Machine-learning estimates (not first-principles results)

| crystal | space group | method | energy of formation [eV/atom] |
|---|---|---|---|
| CrZnP2 | P6_3/mmc | ML-DFT (r2SCAN) | -0.20 |
| TlBaSeBr | R3m | ML-r2SCAN+rVV10 | -1.67 |